A fitted model's guesses for real and hypothetical materials (not simulated directly).

Ga2Al2Hf3Sn2O16 [C2/m]
functional: ML-HSE06
estimated band gap E_g: 4.7 eV

MgCdNi2S4 (magnesium cadmium nickel sulfide) [I-42m]
functional: ML-DD-RSH-CAM with spin-orbit coupling
estimated band gap E_g: 2.8 eV

Mn7(HAsO4)4(AsO4)2 [P-1]
functional: ML-HSE06
estimated band gap E_g: 3.3 eV

Mg6Cd8Sn4Ge6Te9Se15 [P2_12_12_1]
functional: ML-HSE06
estimated band gap E_g: 1.4 eV

Zn8In7AlSe16Cl8 [P2]
functional: ML-HSE06
estimated band gap E_g: 2.3 eV

SbScPCl13 [Cmc2_1]
functional: ML-HSE06
estimated band gap E_g: 3.1 eV

Zr3O5(O2) [P2_1/c]
functional: ML-HSE06
estimated band gap E_g: 4.5 eV

CuC10Br2H8Cl4 [P-1]
functional: ML-HSE06
estimated band gap E_g: 3.0 eV

HgCdSi2As4 [P-1]
functional: ML-HSE06
estimated band gap E_g: 1.0 eV

Rb2CaMgCl6 [Fm-3m]
functional: ML-HSE06
estimated band gap E_g: 6.6 eV

Li5GaF8 (lithium gallium fluoride) [Cmmm]
functional: ML-HSE06
estimated band gap E_g: 9.4 eV

KCeAl2F11 (potassium cerium aluminum fluoride) [P1]
functional: an ML model of an optimally tuned hybrid with spin-orbit coupling
estimated band gap E_g: 7.8 eV

polonium [Cc]
functional: ML-HSE06
estimated band gap E_g: 0.2 eV

LiLuO2 (lithium lutetium oxide) [I4_1/amd]
functional: ML-HSE06
estimated band gap E_g: 5.9 eV

Ra2La4Au3Sb3 [P-3m1]
functional: ML-DD-r2SCANH with spin-orbit coupling
estimated band gap E_g: 0.3 eV

Ba3MgFe2O9 (barium magnesium iron oxide) [P-3m1]
functional: ML-HSE06
estimated band gap E_g: 0.0 eV